Key facts about NdAgZnN2
• ML-estimated isotropic shear modulus: 59 GPa
For Te0.99Se0.01, the room-temperature ML-estimated rigidity modulus is 15.6 gigapascals.
Update: Rb2FeSiO4 ML-estimated Hill shear modulus is 22 GPa.